Surrogate-model predictions

## 4H-carborundum, Hf_i diffusion, q = +2
surrogate DFT-r2SCAN results
migration barrier: 2.38 eV

## tetragonal zirconium(IV) oxide, Ga_i diffusion, q = +3
surrogate DFT-HSE06 results
migration barrier: 1.93 eV

## o-hafnium(IV) oxide (space group Pca21, #29), Fe_Hf–Be_i complex
estimated DFT-HSE06 results
E_bind (Fe_Hf[0] + Be_i[2+] -> (Fe_Hf-Be_i)[2+], positive if bound): 0.42 eV

## alpha-quartz silicon(IV) oxide (space group P3221, #154), P_Si–Na_i complex
ML-DFT-HSE06 results
E_bind (P_Si[−] + Na_i[+] -> (P_Si-Na_i)[0], positive if bound): 1.98 eV

## α-Al2O3 (space group R-3c), Fe on Al's site next to Si on Al's site
estimated DFT-HSE06 results
E_bind (Fe_Al[−] + Si_Al[+] -> (Fe_Al-Si_Al)[0], positive if bound): 0.63 eV

## zinc-blende gallium monoarsenide, W_Ga–Zn_Ga complex
estimated DFT-HSE06 results
E_bind (W_Ga[2+] + Zn_Ga[−] -> (W_Ga-Zn_Ga)[+], positive if bound): 0.55 eV